# A fitted model's guesses

Calculations on Sc12Al11BiN24 (space group Pm) with ML-HSE06 yield a predicted E_gap of 2.20 eV.
Calculations on Co2NiIr3Pt6Rh6 (space group P2/m) with ML-r2SCAN yield a predicted E_gap of 0.00 eV.
With ML-r2SCAN+rVV10 with HSE06 band edges, we obtain for a Cu vacancy defect (Vac_Cu) in BiCuHgGeTe4 (space group I-4) (in the growth that favours it most) (remark: further charges may be stable) an E_form (E_F at midgap) of 0.00 eV.
With ML-r2SCAN, we obtain for Zr3Cr4N7 (space group R-3) an electron-phonon resistivity at 300 K of 109 micro-ohm cm.
With ML-r2SCAN with hybrid band edges, we obtain for a film of a-La0.7Y0.3O1.85 on InGaAs2 (remark: a learned potential made the glass; this method failed a lab check) a conduction band step from InGaAs2 to La0.7Y0.3O1.85 of 2.80 eV.
With ML-r2SCAN+rVV10, we obtain for Bi4Ni3S9 (space group C2/m) (at 300 K) a phonon thermal conductivity of the isotopically pure crystal of 1.40 W/m·K.
With ML-r2SCAN, we obtain for HfV5Fe6 (space group Cmmm) a predicted E_gap of 0.00 eV.
Calculations on SrCaCuH5 (space group Ama2) with ML-r2SCAN+rVV10 yield a predicted E_gap of 2.00 eV.